cubic NiGaIn intermetallic (F4̄3m), (100)-oriented surface by ML-DFT (r2SCAN) → work function φ 4.16 eV
monoclinic WCrO₂Cl₄ (C2/m) by ML-PBEsol+U → εs 9.2
tetragonal potassium cobalt silicide (KCo₂Si₂) (I4/mmm), (114)-oriented surface by ML-DFT (r2SCAN) → E_surf 0.84 J/m2
a-Al₀.₅₄Ge₀.₂₈La₀.₁₈O₁.₆₄ by ML-r2SCAN+rVV10 (remark: a learned potential made the glass) → formation energy per atom (E_form) -2.89 eV/atom
MgV2O6 (C2/m), Al on Mg's site by an ML model of the study of a defect (r2SCAN, against HSE06's band edges) (remark: further charges may be stable) → defect formation energy E_f (EF at midgap, most favorable chemical potentials) -0.02 eV
triclinic lead magnesium nitride (PbMg₂₃N₁₆) (P1) by ML-r2SCANh → formation enthalpy -0.77 eV/atom
MnV/amorphous ZrO₂ stack by ML-DFT (r2SCAN) (remark: a learned potential made the glass) → work of adhesion Wad for rigid separation 3.47 J/m2
Y15C8SbS8 (C2) by ML-HSEsol → predicted band gap 0.24 eV
orthorhombic yttrium bismuth telluride (Y₅BiTe₄) (Pmmm) by ML-r2SCAN+rVV10 → unscreened plasma frequency 4.57 eV
tetragonal PmSc₄Hg intermetallic (P4/mmm) by ML-r2SCAN, quasi-harmonic to first order → average linear CTE at 300 K (r2SCAN) 11.3 ppm/°C
Ca3CrNi4As6 (P63mc) by ML-DFT (r2SCAN) → unscreened plasma frequency 2.56 eV
monoclinic potassium gallium selenide (KGaSe₂) (C2/c), (001)-oriented surface by ML-DFT (r2SCAN) → E_surf 0.23 J/m2
Pr2IrPdZn6 (Fm-3m) by ML-DFT (r2SCAN) → unscreened plasma frequency 3.59 eV
hexagonal cesium nickel sulfide (Cs₂Ni₃S₄) (P6₃/mmc), bromine on the sulfur site (Br_S) by ML-r2SCAN+rVV10 with HSE06 band edges (remark: further charges may be stable) → (+/0) thermodynamic transition level above the valence band edge 1.09 eV
Ga5B6P10C4 (I4/mmm) by ML-DFT (r2SCAN) → intrinsic resistivity at 300 K 33.2 μΩ cm
CaYN2 (R-3m), neutral N vacancy, N-rich by ML-DFT (r2SCAN) → defect formation enthalpy ΔHf -0.38 eV
RuSb/AlN(0001) by ML-DFT (r2SCAN) → interfacial energy per unit area (γ_int) 2.25 J/m2
Be(0001)/Sr-ended cubic perovskite-structured SrMoO₃(001) interface by ML-r2SCAN+rVV10 (remark: this method failed a lab check) → work of separation 1.38 J/m2
a-Sb₀.₁₁Te₀.₂₆Se₀.₆₃ by ML-r2SCAN with HSE06's shift (remark: a learned potential made the glass; this method failed a lab check) → predicted E_Tauc 0.88 eV
monoclinic Mg₃₁PoTe₂₄Se₈ (Cm) by ML-HSEsol → predicted band gap 1.98 eV
BaₓPb₁₋ₓSnO₃ (x = 0.5)/PbHfO₃, coherently strained to (001)-oriented Y₀.₅Bi₀.₅LuO₃ by an ML model of a dielectric-dependent hybrid+SOC (remark: this method failed a lab check) → CBO (PbHfO₃ relative to Ba₀.₅Pb₀.₅SnO₃) 1.09 eV
hexagonal zinc(II) oxide (ZnO) (P6₃mc), vanadium on the zinc site by ML-hybrid DFT (HSE06) (remark: further charges may be stable) → (+/0) thermodynamic transition level above the valence band edge 2.47 eV
triclinic C₁₃H₁₂N₂O (P1̄) by ML-hybrid DFT (HSE06) → predicted band gap 3.51 eV
Ta2Bi (I4/mcm), Bi and Ta on each other's sites, charge: 0 by ML-DFT (r2SCAN) → site-exchange energy for two neighboring atoms 2.57 eV
K2TiBi2Se6 (C2/m) by ML-r2SCAN+rVV10 → CBM effective mass 4.3 m₀
monoclinic BiO₂(001) deposited on orthorhombic BaI₂(001) by ML-r2SCAN+rVV10 with HSE06 band edges → VBO (BiO₂ relative to BaI₂) -1.38 eV
Si₁₋ₓGeₓ (x = 0.96875)/Si₁₋ₓGeₓ (x = 0.875), coherently strained to (001)-oriented Si by ML-HSE06+SOC (remark: this method failed a lab check) → VBO (Si₀.₀₃₁₂₅Ge₀.₉₆₈₇₅ relative to Si₀.₁₂₅Ge₀.₈₇₅) 0.10 eV
tetragonal ordered Ba₀.₈Sr₀.₂O (I4/m) by ML-hybrid DFT (HSE06) → predicted band gap 3.52 eV
triclinic La₂B₈O₁₅ (P1̄) by ML-hybrid DFT (HSE06) → predicted band gap 7.42 eV
hexagonal Bi₃Fe₃CoGeO₁₂ (P6₃mc) by ML-r2SCAN+U → G 51 GPa
orthorhombic Ga₂MgGeN₄ (Cmc2₁) by ML-DFT (r2SCAN) → r2SCAN high-frequency relative permittivity 5.15
CrMn/amorphous SiO₂ stack by ML-DFT (r2SCAN) (remark: a learned potential made the glass; this method failed a lab check) → effective work function 4.15 eV